Surrogate-model predictions

formula; symmetry; case; theory; result
monoclinic HfO2; -; Al on Hf's site next to P on Hf's site; ML-HSE06; binding energy (attraction positive) for Al_Hf(0) + P_Hf(+1) → Al_Hf–P_Hf(+1) 0.7 eV
4H-SiC; -; first-neighbour pair formed by Zn occupying one Si site and a vacancy on the Si sublattice; estimated HSE06; binding energy (positive if they attract) (Zn_Si(-1) + v_Si(0) → Zn_Si–v_Si(-1)) 0.43 eV
α-Al2O3; -; Y occupying one Al site and Nb substituting for Al on neighbouring sites; ML-estimated HSE06; binding energy at E_F = the conduction band's bottom 0.77 eV
monoclinic ZrO2; P21/c; K_Zr-Mo_Zr pair; ML-estimated HSE06; energy released by the reaction K_Zr(-3) + Mo_Zr(0) → K_Zr–Mo_Zr(-3) 0.21 eV